Properties predicted by machine learning (not first-principles results):

When triclinic C8H8I2NO2Rh (P-1) is calculated with ML-r2SCAN+SOC, the r2SCAN band gap with spin-orbit coupling is 1.91 eV.
When LiCd2Zn2As2P (R-3m) is calculated with ML-r2SCAN+SOC, the r2SCAN band gap with spin-orbit coupling is 0.38 eV.
When triclinic Ti7H16N6O3 (P-1) is calculated with ML-r2SCAN+SOC, the r2SCAN band gap with spin-orbit coupling is 0.60 eV.
We ran ML-r2SCAN+SOC on monoclinic C3H4ClCdN3S (P2_1/c) and found that its r2SCAN band gap with spin-orbit coupling is 4.10 eV.
When Hf2Pt2InBi (I-42d) is calculated with ML-r2SCAN+SOC, the r2SCAN band gap with spin-orbit coupling is 0.73 eV.
When In(WO4)(OH) (C2/c) is calculated with ML-r2SCAN+SOC, the r2SCAN band gap with spin-orbit coupling is 3.68 eV.
When cubic Sc2Sn2O7 (Fd-3m) is calculated with ML-r2SCAN+SOC, the r2SCAN band gap with spin-orbit coupling is 3.56 eV.
When tetragonal TiO(NO3)2 (P-42_1c) is calculated with ML-r2SCAN+SOC, the r2SCAN band gap with spin-orbit coupling is 2.78 eV.
We ran ML-r2SCAN+SOC on monoclinic SrP2N4 (Cc) and found that its r2SCAN band gap with spin-orbit coupling is 4.11 eV.
We ran ML-r2SCAN+SOC on CaGaNbO5 (C2/c) and found that its r2SCAN band gap with spin-orbit coupling is 3.56 eV.
We ran ML-r2SCAN+SOC on rhombohedral FeCa(CO3)2 (R-3m) and found that its r2SCAN band gap with spin-orbit coupling is 2.10 eV.
When cubic Ti3Bi4O12 (I-43d) is calculated with ML-r2SCAN+SOC, the r2SCAN band gap with spin-orbit coupling is 3.47 eV.